{"compound": "Sn5O10V2", "space_group": "P-1", "method": "ML-r2SCAN", "hole density of states mass [m_e]": 2.97}
{"compound": "Cs2SiB4O9", "space_group": "C2", "method": "ML-r2SCAN", "hole density of states mass [m_e]": 12.7}
{"compound": "K2CsCl2F14", "space_group": "C2/m", "method": "ML-r2SCAN", "hole density of states mass [m_e]": 16.6}
{"compound": "CdSr3SbPF2", "space_group": "P4/nmm", "method": "ML-r2SCAN+rVV10", "hole density of states mass [m_e]": 2.12}
{"compound": "InAgTeS", "space_group": "I212121", "method": "ML-r2SCAN+rVV10", "hole density of states mass [m_e]": 0.89}
{"compound": "CsKMg2Bi2 intermetallic", "space_group": "P4mm", "method": "ML-r2SCAN+rVV10", "hole density of states mass [m_e]": 1.84}
{"compound": "barium chromium telluride BaCr2Te4", "space_group": "Pmmn", "method": "ML-r2SCAN", "hole density of states mass [m_e]": 1.03}
{"compound": "Ca4Sb2O9", "space_group": "P21/c", "method": "ML-r2SCAN", "hole density of states mass [m_e]": 10.2}
{"compound": "cesium vanadium chloride Cs3VCl6", "space_group": "R-3c", "method": "ML-r2SCAN+U+rVV10", "hole density of states mass [m_e]": 11.5}
{"compound": "GaTlNa9Br3O6", "space_group": "I-42m", "method": "ML-r2SCAN", "hole density of states mass [m_e]": 14.9}
{"compound": "Al2KTe4AsAt", "space_group": "R-3m", "method": "ML-r2SCAN+rVV10", "hole density of states mass [m_e]": 2.15}
{"compound": "barium protactinium oxide BaPa2O6", "space_group": "Pnma", "method": "ML-r2SCAN", "hole density of states mass [m_e]": 4.4}
{"compound": "KRbSeO4", "space_group": "P63", "method": "ML-r2SCAN", "hole density of states mass [m_e]": 16.4}
{"compound": "magnesium protactinium fluoride Mg2PaF8", "space_group": "C2/m", "method": "ML-r2SCAN", "hole density of states mass [m_e]": 23.9}
{"compound": "C16H13N3O4S2", "space_group": "P-1", "method": "ML-r2SCAN+rVV10", "hole density of states mass [m_e]": 8.4}
{"compound": "Na2Sr3PuO6", "space_group": "C2/m", "method": "ML-r2SCAN", "hole density of states mass [m_e]": 11.6}